Crystal	Space group	System	Theory	Remark	Result
YOF(0001) on a BaSnO3(100) substrate	-	-	ML-r²SCAN+rVV10 with HSE06 band edges	-	valence band lineup (YOF measured from BaSnO3) -0.42 eV
a-La20Bi20O60	-	-	ML-r²SCAN+rVV10	a learned potential made the glass	Young's modulus 51.5 GPa
P63/mmc Mg(10-10) on Cc Cu2SiS3(010)	-	-	ML-r²SCAN+rVV10	this method failed a lab check	ideal work of separation (W_sep) 1.19 J/m²
CoNi6Pt2WO14	P21/c	(10-1) surface, from the bulk band edges	ML-r²SCAN+U	-	IP 5.60 eV
Ge4As2Te7(0001)/Pt(111) interface	-	-	ML-r²SCAN+rVV10	this method failed a lab check	ideal work of separation (W_sep) 1.81 J/m²
CuVP	Pnma	Vac_{V}^{0}, V-rich regime	ML-DFT-r2SCAN	-	E_f 1.22 eV
Co3In4P6O24(11-20) surface	R3m	from the bulk band edges	ML-DFT-HSE06	-	IP 8.00 eV
LaGaO3/NaSbO3 grown on KNb0.75Sb0.25O3(001)	-	-	an ML model of a dielectric-dependent hybrid + SOC	this method failed a lab check	conduction band lineup (NaSbO3 measured from LaGaO3) -3.20 eV
VMgCuO4	Cmcm	Mg_{Cu}, optimal growth conditions for forming the defect	ML-r²SCAN with HSE06 band edges	further charges may be stable	formation energy with the Fermi level at midgap 1.04 eV
CdGa2S4	I-4	at 300 K	ML-r²SCAN+rVV10	-	isotope-pure lattice thermal conductivity (LTC) 7.5 W/m-K
Au12Ag6Y8Eu3Sr16(11-20) surface	R-3	-	ML-DFT-PBEsol	-	E_surf 0.68 J/m²
SnMgAsP	Cc	-	ML-DFT-r2SCAN	-	electronic part of the relative permittivity at the r²SCAN level 8.9
Pd5B2(201) on top of AlN(11-20), fit 2	-	-	ML-r²SCAN+rVV10 with HSE06 band edges	this method failed a lab check	n-type barrier height 3.05 eV
SnF3(100) on a CrN(100) substrate	-	-	ML-r²SCAN+rVV10 with HSE06 band edges	-	valence band lineup (SnF3 measured from CrN) -2.14 eV
SnTa3B2(0001) surface	P63/mmc	-	ML-DFT-r2SCAN	-	work function 4.82 eV
AlGaNi2Te5	R3m	-	ML-r²SCAN+rVV10	-	formation energy from the elements -0.31 eV/atom
Si5Mo2Pt5	Amm2	-	ML-DFT-r2SCAN	-	elastic shear modulus 88 GPa
a-Sn14.8Si11.4Mg10.7O63.1	-	-	ML-r²SCAN+rVV10	a learned potential made the glass	ΔE_f -2.42 eV/atom
4H-SiC channel with an Al0.8Si0.2O0.97P0.42 dielectric	-	-	ML-r²SCAN with hybrid band edges	a learned potential made the glass; this method failed a lab check	ΔE_c (barrier for electrons) 1.08 eV
Sc(0001) on CdF2(111) (fluorite structure)	-	-	ML-r²SCAN+rVV10	this method failed a lab check	separation work 3.49 J/m²
PtTc2Mo(170) surface	Cmmm	-	ML-DFT-r2SCAN	-	work function 4.66 eV
Sr2ZnSi2O7	P-421m	-	ML-r²SCAN+rVV10	-	predicted band-gap energy 4.61 eV
Ir2BiTe6(1-10) surface	P-1	-	ML-r²SCAN+rVV10	-	E_surf 0.58 J/m²
Pa2Ba2O7	Imma	-	ML-r²SCAN+U and HSE06	-	ion-clamped dielectric constant 3.81